Machine-learning estimates, not calculations

estimated r²SCAN+rVV10 gives Al(100) deposited on Cu2CdSiTe4(103) (remark: this method failed a lab check: work of separation) a work of separation of 0.83 J/m². estimated r²SCAN+rVV10 gives P63/mmc Hf(0001) on I-42d CdSiAs2(110) (remark: this method failed a lab check: work of separation) a work of separation of 2.72 J/m². estimated r²SCAN+rVV10 gives Pm-3m YbHg(110) on I4/mmm La2O2Te(101) (remark: this method failed a lab check: work of separation) a work of separation of 1.06 J/m². estimated r²SCAN+rVV10 predicts that Fm-3m NbC(100) on Fm-3m Ni(111) has a work of separation of 3.06 J/m². estimated r²SCAN+rVV10 gives Ta4N5(100) deposited on Tl2PtCl6(100) (remark: this method failed a lab check: work of separation) a work of separation of 1.61 J/m². estimated r²SCAN+rVV10 predicts that HfSiO4(100) (zircon structure) covered by TiN(001) (remark: this method failed a lab check: a work of adhesion's change between two substrates) has a work of separation of 0.77 J/m². estimated r²SCAN+rVV10 predicts that Hf2S(0001) deposited on HfSiO4(100) (remark: this method failed a lab check: work of separation) has a work of separation of 1.98 J/m². estimated r²SCAN+rVV10 predicts that Cmcm HfSi2(010) on R-3 ZnTiO3(0001) (remark: this method failed a lab check: work of separation) has a work of separation of 1.85 J/m². estimated r²SCAN+rVV10 predicts that P63/mmc Pt2B(0001) on I4/m Ti4O5(101) has a work of separation of 3.97 J/m². estimated r²SCAN+rVV10 predicts that Ac(100) deposited on ThS2(100) (remark: this method failed a lab check: work of separation) has a work of separation of 1.84 J/m². estimated r²SCAN+rVV10 gives CoAl(110) deposited on AuSn(10-11) a work of separation of 2.55 J/m². estimated r²SCAN+rVV10 gives Fm-3m PaN(100) on I-42d CuBS2(101) (remark: this method failed a lab check: work of separation) a work of separation of 1.72 J/m². estimated r²SCAN+rVV10 predicts that LiF(001) (rock salt structure) covered by Fe(110) (remark: this method failed a lab check: a work of adhesion's change between two substrates) has a work of separation of 0.41 J/m². estimated r²SCAN+rVV10 gives ZrC(110) (rock salt structure) covered by Y(0001) (remark: this method has passed no lab check, and failed one on pairs that react) a work of separation of 3.88 J/m². estimated r²SCAN+rVV10 gives Pt2B(0001) deposited on Co2MnSi(211) a work of separation of 3.77 J/m². estimated r²SCAN+rVV10 predicts that YbHg(111) deposited on PrH2(111) has a work of separation of 1.34 J/m². estimated r²SCAN+rVV10 gives P63/mmc Ti(10-11) on Cmcm ScSi(111) a work of separation of 3.21 J/m². estimated r²SCAN+rVV10 gives PtTe(0001) deposited on Ti6O(0001) a work of separation of 2.51 J/m². estimated r²SCAN+rVV10 gives NbAu2(10-11) deposited on CdP2(100) (remark: this method failed a lab check: work of separation) a work of separation of 1.58 J/m². estimated r²SCAN+rVV10 predicts that Mg(0001) deposited on RuAl2(001) (remark: this method failed a lab check: work of separation) has a work of separation of 2.06 J/m². estimated r²SCAN+rVV10 predicts that Zr5Al3C(0001) deposited on RbLuSe2(0001) (remark: this method failed a lab check: work of separation) has a work of separation of 0.64 J/m². estimated r²SCAN+rVV10 predicts that TaIr3(110) deposited on La2Hf2O7(110) (remark: this method failed a lab check: work of separation) has a work of separation of 1.86 J/m². estimated r²SCAN+rVV10 gives Im-3m V(100) on P-3m1 CaMg2As2(10-11) (remark: this method failed a lab check: work of separation) a work of separation of 1.63 J/m². estimated r²SCAN+rVV10 predicts that Te(10-10) deposited on MgB7(011) has a work of separation of 1.33 J/m².